Sr4Li4TiP3O16 [P-1] was studied in ML-DFT (r2SCAN), where its me* equals 19.5 m₀.

Within ML-DFT (r2SCAN), SnPbBrF3 [Fddd] is found to have a me* of 0.62 m₀.

Within ML-DFT (r2SCAN), Ba2Mg3Br10 [Pmmn] is found to have a me* of 0.38 m₀.

Within ML-r2SCAN+rVV10, C38H8F20Mo2N2Se8 [P-1] is found to have a me* of 4.2 m₀.

K9Y6Sc3B4O24 [Iba2] was studied in ML-DFT (r2SCAN), where its me* equals 0.79 m₀.

LiTlO2 [R-3m] was studied in ML-DFT (r2SCAN), where its me* equals 0.29 m₀.

Mg(BH4)2 [P3_2] was studied in ML-DFT (r2SCAN), where its me* equals 0.92 m₀.

BaLaMgSbO6 [C2] was studied in ML-DFT (r2SCAN), where its me* equals 0.51 m₀.

Within ML-r2SCAN+rVV10, K2ZrTe2S [C2/c] is found to have a me* of 1.01 m₀.

NaGaP [C2/m] was studied in ML-r2SCAN+rVV10, where its me* equals 0.31 m₀.

BaLaMgWO5N [P1] was studied in ML-DFT (r2SCAN), where its me* equals 1.98 m₀.

Cs6Be3Cd2NiF18 [P2/c] was studied in ML-DFT (r2SCAN), where its me* equals 8.1 m₀.